Surrogate-model predictions

- h-BN [P63/mmc], Lu on B's site next to Ti on B's site: ML-estimated HSE06 (remark: shallow levels aren't counted) (0/+1) thermodynamic transition level above the valence band edge 2.97 eV
- wurtzite GaN [P63mc], In on Ga's site next to a vacancy of Ga: ML-predicted HSE06 (remark: shallow levels aren't counted) (-2/-1) thermodynamic transition level above the valence band edge 1.85 eV
- rhombohedral lanthanum aluminum oxide, (W_La–Ca_La) defect complex: ML-estimated HSE06 (remark: shallow levels aren't counted) (-3/-2) thermodynamic transition level above the valence band edge 5.1 eV
- diamond cubic elemental silicon [Fd-3m, cubic], (Be_i–Pd_Si) defect complex: ML-predicted HSE06 (remark: shallow levels aren't counted) (0/+1) thermodynamic transition level above the valence band edge 0.47 eV
- o-hafnium dioxide [Pca2_1, orthorhombic], (Ta_Hf–B_Hf) defect complex: estimated HSE06 (remark: shallow levels aren't counted) (-5/-4) thermodynamic transition level above the valence band edge 5.58 eV
- bixbyite indium sesquioxide, (Cl_O–Be_In) defect complex: estimated HSE06 (remark: shallow levels aren't counted) (0/+1) thermodynamic transition level above the valence band edge 0.66 eV
- 2H-aluminium nitride, (H_i–P_Al) defect complex: ML-estimated HSE06 (remark: shallow levels aren't counted) (+1/+3) thermodynamic transition level above the valence band edge 1.78 eV
- 2H-molybdenum(IV) sulfide, (Mg_Mo–Al_Mo) defect complex: ML-predicted HSE06 (remark: shallow levels aren't counted) (-2/-1) thermodynamic transition level above the valence band edge 0.5 eV
- monoclinic zirconium oxide, (O_i–Mg_Zr) defect complex: ML-estimated HSE06 (remark: shallow levels aren't counted) (-4/-2) thermodynamic transition level above the valence band edge 2.93 eV
- zinc-blende gallium monoarsenide, (S_As–K_Ga) defect complex: ML-predicted HSE06 (remark: shallow levels aren't counted) (0/+1) thermodynamic transition level above the valence band edge 0.16 eV
- zinc-blende gallium monophosphide [F-43m, cubic], (Cr_i–N_P) defect complex: ML-HSE06 (remark: shallow levels aren't counted) (+1/+2) thermodynamic transition level above the valence band edge 0.14 eV
- monoclinic hafnium zirconate [Pc, monoclinic], (N_i–S_O) defect complex, modeled as an ordered alloy: ML-predicted HSE06 (remark: shallow levels aren't counted) (+3/+5) thermodynamic transition level above the valence band edge 1.34 eV
- cubic yttrium(III) oxide, (Zn_Y–Ga_Y) defect complex: ML-HSE06 (remark: shallow levels aren't counted) (-1/0) thermodynamic transition level above the valence band edge 1.3 eV
- cubic magnesium monoxide [Fm-3m, cubic], (F_i–I_O) defect complex: ML-predicted HSE06 (remark: shallow levels aren't counted) (0/+2) thermodynamic transition level above the valence band edge 1.26 eV
- HfSiO4 [I41/amd], B on Si's site next to Hf on Si's site: surrogate HSE06 (remark: shallow levels aren't counted) (0/+1) thermodynamic transition level above the valence band edge 0.98 eV
- α-quartz germanium oxide [P3_121, trigonal], (Na_i–V_Ge) defect complex: ML-predicted HSE06 (remark: shallow levels aren't counted) (0/+1) thermodynamic transition level above the valence band edge 2.13 eV
- diamond-cubic germanium, (La_Ge–Al_Ge) defect complex: surrogate HSE06 (remark: shallow levels aren't counted) (-1/0) thermodynamic transition level above the valence band edge 0.64 eV
- zinc-blende SiGe [F-43m], Ru on Si's site next to interstitial Mn, an ordered alloy: estimated HSE06 (remark: shallow levels aren't counted) (0/+1) thermodynamic transition level above the valence band edge 0.71 eV
- wurtzite zinc monoxide, (N_O–F_O) defect complex: ML-predicted HSE06 (remark: shallow levels aren't counted) (+1/+4) thermodynamic transition level above the valence band edge 0.04 eV
- rutile titanium(IV) oxide, (Ge_Ti–Ba_Ti) defect complex: surrogate HSE06 (remark: shallow levels aren't counted) (-2/0) thermodynamic transition level above the valence band edge 1.09 eV
- cubic scandium(III) oxide, (Li_i–P_Sc) defect complex: ML-predicted HSE06 (remark: shallow levels aren't counted) (-1/+1) thermodynamic transition level above the valence band edge 4.46 eV
- alpha-aluminium oxide, (W_Al–Ca_Al) defect complex: estimated HSE06 (remark: shallow levels aren't counted) (-1/0) thermodynamic transition level above the valence band edge 5.63 eV
- 4H-carborundum, (Sb_C–C_Si) defect complex: estimated HSE06 (remark: shallow levels aren't counted) (+1/+2) thermodynamic transition level above the valence band edge 0.27 eV
- cuprite dicopper oxide, (Si_Cu–Cl_O) defect complex: estimated HSE06 (remark: shallow levels aren't counted) (0/+1) thermodynamic transition level above the valence band edge 0.42 eV